{"compound": "C7H6O4S", "space_group": "#65", "method": "ML-DFT-HSE06", "predicted energy gap [eV]": 4.05}
{"compound": "NbNiGa", "space_group": "#216", "system": "neutral V_Nb center, Nb-rich growth conditions", "method": "ML-r²SCAN+rVV10", "formation energy E_f [eV]": 4.23}
{"compound": "ordered SrZr0.75Ti0.25O3", "space_group": "#2", "method": "ML-PBE0", "remark": "without LO-TO splitting", "highest-frequency Γ mode without LO–TO splitting [cm^-1]": 829}
{"compound": "Ta8BiTe", "space_group": "#107", "method": "ML-r²SCAN+rVV10", "predicted energy gap [eV]": 0.00}
{"compound": "ordered Al0.5In0.5Re4B2Ru", "space_group": "#59", "method": "ML-DFT-r2SCAN", "incompressibility [GPa]": 306}
{"compound": "Pb2MgSe3", "space_group": "#11", "system": "(001) surface plane, from the bulk band edges", "method": "ML-r²SCAN+rVV10", "ionisation energy [eV]": 4.47}
{"compound": "MoSb on amorphous Al2O3", "method": "ML-DFT-r2SCAN", "remark": "a learned potential made the glass; this method failed a lab check", "effective work function [eV]": 4.58}
{"compound": "Ba24TeP3Se20", "space_group": "#164", "method": "ML-r²SCAN+rVV10", "shear modulus G [GPa]": 21.0}
{"compound": "Cs2BaNp2O7", "space_group": "I4/mmm", "method": "ML-r²SCAN+U", "shear modulus G [GPa]": 34.3}
{"compound": "Mn", "space_group": "#213", "system": "dilute solid solution of tungsten", "method": "ML-DFT-r2SCAN", "heat of solution with respect to the pure elemental solute [eV]": 0.62}
{"compound": "Fm-3m Li2Se(110) on R-3 CrGeTe3(0001)", "method": "ML-r²SCAN+rVV10", "remark": "this method failed a lab check", "work of separation per unit area [J/m²]": 0.26}
{"compound": "I-4 ZnGa2S4(100) on Ia-3 Lu2O3(100)", "method": "ML-r²SCAN+rVV10 with HSE06 band edges", "VBM of ZnGa2S4 relative to Lu2O3 [eV]": 0.98}
{"compound": "CaSc2O4", "space_group": "#63", "method": "ML-DFT-r2SCAN", "κL (avg., isotopically pure, 300 K, r2SCAN-BTE) [W/(m K)]": 10.5}
{"compound": "YNi4Cu", "space_group": "P-6m2", "system": "(21-31) surface", "method": "ML-DFT-r2SCAN", "work function φ [eV]": 4.08}
{"compound": "Lu2Sn2O7(110) on top of YAlO3(100)", "method": "ML-r²SCAN+rVV10 with HSE06 band edges", "VBM of Lu2Sn2O7 relative to YAlO3 [eV]": 0.39}
{"compound": "LaZrPd2Ag4", "space_group": "P2/c", "method": "ML-DFT-HSE06", "predicted energy gap [eV]": 0.00}
{"compound": "SnV2Br6", "space_group": "#149", "method": "ML-r²SCAN+rVV10", "remark": "without LO-TO splitting", "highest-frequency Γ mode without LO–TO splitting [cm^-1]": 230}
{"compound": "amorphous Fe45B41Ba14", "method": "ML-DFT-r2SCAN", "remark": "a learned potential made the glass", "density [g/cc]": 5.66}
{"compound": "amorphous Be0.7Hf0.3O1.3 on Si", "method": "ML-r²SCAN with hybrid band edges", "remark": "a learned potential made the glass; this method failed a lab check", "electron barrier height [eV]": 2.09}
{"compound": "SrAuGa6", "space_group": "P4/mmm", "method": "ML-DFT-r2SCAN", "formation enthalpy [eV per atom]": -0.40}
{"compound": "PaBi4As3O16", "space_group": "#4", "system": "(102) surface plane", "method": "ML-r²SCAN+rVV10", "ionisation energy [eV]": 6.81}
{"compound": "LaNiSb", "space_group": "#216", "system": "interchange of one Ni atom and one La atom, charge: 0", "method": "ML-DFT-r2SCAN", "swap energy ΔE_swap for two nearby atoms [eV]": 4.97}
{"compound": "amorphous SiO2–ZrO2–P2O5 (59.6 mol% SiO2, 28.1 mol% ZrO2, 12.4 mol% P2O5)", "method": "ML-r²SCAN+rVV10", "remark": "a learned potential made the glass", "density [g/cc]": 2.93}
{"compound": "PrWAl4Si2", "space_group": "#123", "system": "(101) surface plane", "method": "ML-DFT-r2SCAN", "work function φ [eV]": 3.72}